Rh$_2$Y$_5$Ge (space group I4/mcm, tetragonal) by ML-PBEsol+SOC → electrical resistivity at 300 K 152 μΩ·cm
Ru$_4$Co$_3$Ta (space group Im-3m, cubic) by ML-r2SCAN → electrical resistivity at 300 K 24.0 μΩ·cm
SnRhSc (space group Pnma) by ML-r2SCAN → electrical resistivity at 300 K 51 μΩ·cm
AlCu$_3$Te$_4$ (space group I-42m, tetragonal) by ML-r2SCAN → electrical resistivity at 300 K 30.2 μΩ·cm
Mn$_3$B$_3$Mo$_2$S (space group P4/m, tetragonal) by ML-r2SCAN → electrical resistivity at 300 K 77 μΩ·cm
Ge4 Ni6 Tb1 (space group No. 166) by ML-r2SCAN → electrical resistivity at 300 K 44.9 μΩ·cm
Pd3Te8 (space group R-3) by ML-r2SCAN → electrical resistivity at 300 K 46.3 μΩ·cm
Hf$_3$CaC$_2$N$_2$ (space group P6$_3$/mmc, hexagonal) by ML-PBEsol → electrical resistivity at 300 K 34.3 μΩ·cm
Se2MnN2 (space group P4/mbm) by ML-PBEsol → electrical resistivity at 300 K 61 μΩ·cm
Al$_2$ScLa (space group P4/mmm, tetragonal) by ML-r2SCAN → electrical resistivity at 300 K 29.5 μΩ·cm
SmN (space group Fm-3m, cubic) by ML-PBEsol+SOC → electrical resistivity at 300 K 56 μΩ·cm
B1 TiO by ML-PBEsol+SOC → electrical resistivity at 300 K 31.3 μΩ·cm
PdPo$_2$ (space group P-3m1, trigonal) by ML-PBEsol+SOC → electrical resistivity at 300 K 22.7 μΩ·cm
GaY$_4$S$_3$ (space group R-3m, rhombohedral) by ML-PBEsol → electrical resistivity at 300 K 41.7 μΩ·cm
Fe$_7$HfSi$_4$Ge$_2$ (space group P4/mmm, tetragonal) by ML-r2SCAN → electrical resistivity at 300 K 41.3 μΩ·cm
CoBi$_3$SbP$_4$Ru$_3$ (space group P-62m, hexagonal) by ML-r2SCAN → electrical resistivity at 300 K 60 μΩ·cm
Mn$_6$N$_5$ (space group C2/m, monoclinic) by ML-PBEsol → electrical resistivity at 300 K 98 μΩ·cm
Ga$_4$CoMo$_2$B$_2$ (space group Cmmm, orthorhombic) by ML-PBEsol → electrical resistivity at 300 K 30.1 μΩ·cm
Cu$_7$Cd$_4$V$_2$GeB$_3$ (space group P-1, triclinic) by ML-PBEsol → electrical resistivity at 300 K 27.7 μΩ·cm
V4NiPtN3 (space group R-3m) by ML-PBEsol → electrical resistivity at 300 K 31.6 μΩ·cm
SnMn (space group P6/mmm, hexagonal) by ML-PBEsol → electrical resistivity at 300 K 50 μΩ·cm
PtLaSi$_3$ (space group I4mm, tetragonal) by ML-r2SCAN → electrical resistivity at 300 K 21.8 μΩ·cm
Ca14Cu16Si14Pd8Se3S7 (space group P4mm) by ML-PBEsol → electrical resistivity at 300 K 23.3 μΩ·cm
Zn$_4$RuZr (space group P4mm, tetragonal) by ML-r2SCAN → electrical resistivity at 300 K 26.7 μΩ·cm